Estimated by a model fitted to DFT

B32 LiGa (111) on B3 aluminum antimonide (111)A by ML-estimated r²SCAN+rVV10 (remark: this method failed a lab check: work of separation) => interfacial work of separation 1.32 J m⁻²
hexagonal YGa2 (10-11) on hexagonal ZrNi3 (10-10) by ML-estimated r²SCAN+rVV10 => interfacial work of separation 3.28 J m⁻²
P63/mmc PtSb(10-10) on P41212 Ti5Si4(001) by ML-estimated r²SCAN+rVV10 => interfacial work of separation 2.73 J m⁻²
W5Si3-type pentavanadium trisilicide (110) on tetragonal Nb4O5 (100) by ML-estimated r²SCAN+rVV10 => interfacial work of separation 4.09 J m⁻²
hexagonal cadmium (10-11) on monoclinic tantalum diantimonide (001) by ML-estimated r²SCAN+rVV10 => interfacial work of separation 1.93 J m⁻²
orthorhombic YGe3 (010) on cubic yttrium antimonide (100) by ML-estimated r²SCAN+rVV10 => interfacial work of separation 1.4 J m⁻²
tetragonal tin (100) on Co2Si-type dinickel germanide (101) by ML-estimated r²SCAN+rVV10 => interfacial work of separation 2.1 J m⁻²
orthorhombic calcium chloride (010) on monoclinic scandium disilicate (110) by ML-estimated r²SCAN+rVV10 => interfacial work of separation 0.51 J m⁻²